Note: every value here is a machine-learned estimate of the named method's result; none was calculated or measured. Some random noise has been added.

The predicted best-site segregation energy (interface minus semiconductor interior) for the PdAs2/Si(001) interface with the Ta_i defect (remark: an idealized interface), using ML-predicted r2SCAN, is about -2.69 eV.
The value we adopt for the ML-predicted r2SCAN work of adhesion (energy per area to part the interface into relaxed surfaces, leaving the impurity where the energy is lower) of an overlayer of Ba(110) on tungsten carbide-type MoC(10-10) with Zr at an areal density of 2.8 nm^-2 at the buried interface (remark: not checked against measurements) is 1.86 J/m².
Q: What is the ML-predicted r2SCAN relaxed adhesion energy (work per area to split the interface, minimized over which surface keeps the impurity) for Cu(111) on Co2Si-type Ni2Si(210) with a sheet density of 9.7e14 S atoms per cm² where the two meet (remark: not checked against measurements)? A: about 1.3 J/m2.
The ML-predicted r2SCAN number for the minimum segregation energy (interface minus semiconductor interior, at the most favourable site) of the Bi-on-Si substitution at the interface of SiGe(001) with an overlayer of Er (remark: an idealized interface) is -1.9 eV.
Our ML-predicted HSE06 estimate of the defect binding energy (pair and separate parts all uncharged, positive means bound) for C substituting for O adjacent to the Be-on-La substitution in La2O3 (P-3m1) is about 0.7 eV.
